Surrogate-model predictions

La$_{2}$SiO$_{5}$(100) [P2$_{1}$/c] covered by LiC(011) [Immm] by ML-r²SCAN+rVV10 => work per unit area to separate the interface into two free surfaces 0.89 J m⁻²
SrPd$_{5}$(10$\bar{1}$0) [P6/mmm] covered by Hf(0001) [P6$_{3}$/mmc] by ML-r²SCAN+rVV10 => work per unit area to separate the interface into two free surfaces 5.04 J m⁻²
La$_{2}$Si$_{2}$O$_{7}$(011) [P2$_{1}$/c] covered by AuZn(110) [Pm$\bar{3}$m] by ML-r²SCAN+rVV10 (remark: this method failed a lab check: work of separation) => work per unit area to separate the interface into two free surfaces 0.84 J m⁻²
P63mc GaN(10-10) on P-3m1 CaZn2As2(10-11) by ML-r²SCAN+rVV10 => work per unit area to separate the interface into two free surfaces 1.11 J m⁻²
Ta$_{2}$AlC(0001) [P6$_{3}$/mmc] covered by Yb(111) [Fm$\bar{3}$m] by ML-r²SCAN+rVV10 => work per unit area to separate the interface into two free surfaces 3.03 J m⁻²
CaMg$_{2}$Bi$_{2}$(10$\bar{1}$1) [P$\bar{3}$m1] covered by SmRh(111) [Pm$\bar{3}$m] by ML-r²SCAN+rVV10 (remark: this method failed a lab check: work of separation) => work per unit area to separate the interface into two free surfaces 1.68 J m⁻²
Pm-3m CoAl(110) on I41/amd Mo2N(100) by ML-r²SCAN+rVV10 => work per unit area to separate the interface into two free surfaces 3.53 J m⁻²
SrMg$_{2}$Bi$_{2}$(0001) [P$\bar{3}$m1] covered by Nb(110) [Im$\bar{3}$m] by ML-r²SCAN+rVV10 (remark: this method failed a lab check: work of separation) => work per unit area to separate the interface into two free surfaces 1.64 J m⁻²
Fm-3m Pt(110) on I4/mcm W2B(211) by ML-r²SCAN+rVV10 => work per unit area to separate the interface into two free surfaces 5.29 J m⁻²
YAg(111) [Pm$\bar{3}$m] covered by Mg(10$\bar{1}$1) [P6$_{3}$/mmc] by ML-r²SCAN+rVV10 => work per unit area to separate the interface into two free surfaces 1.77 J m⁻²
Rb$_{2}$SnCl$_{6}$(110) [Fm$\bar{3}$m] covered by Ni$_{3}$Si(110) [Pm$\bar{3}$m] by ML-r²SCAN+rVV10 (remark: this method failed a lab check: work of separation) => work per unit area to separate the interface into two free surfaces 1.26 J m⁻²
Nb$_{3}$Si(100) [P4$_{2}$/n] covered by PdCoO$_{2}$(0001) [R$\bar{3}$m] by ML-r²SCAN+rVV10 => work per unit area to separate the interface into two free surfaces 5 J m⁻²